Estimated by a model fitted to DFT

Crystal & Symmetry & Case & Theory & Result \\
\hline
In0.5Ga0.5As, with In and Ga in alternate (001) planes (the real alloy is mostly random) & - & N_As-Na_Ga pair & surrogate HSE06 & binding energy (positive if they attract) (N_As(0) + Na_Ga(0) → N_As–Na_Ga(0)) 0.9 eV \\
crystalline InGaZnO4, with Ga and Zn ordered in rows & - & Al_In-Ge_In complex & surrogate HSE06 & equilibrium binding energy at mid-gap -0.03 eV \\
bulk 2H-WS2 & - & one Ga atom in place of a host S atom adjacent to Fe on the W sublattice & estimated HSE06 & energy lowering upon pairing, Fe_W(-2) + Ga_S(0) → Fe_W–Ga_S(-2) 0.42 eV \\
wurtzite AlN & P63mc & Ta on Al's site next to interstitial N & ML-estimated HSE06 & complex binding energy for total charge +3 -1.34 eV \\